Estimates for ideal, clean interfaces

Rh(001) on NiGe(011) (MnP type) was studied in surrogate r2SCAN+rVV10 (remark: this method has passed no lab check, and failed one on pairs that react), where its work of separation equals 3.73 J/m².
Cu2GeTe3(010) (Imm2)/TiTc(110) (Pm-3m) was studied in surrogate r2SCAN+rVV10, where its work of separation equals 2.25 J/m².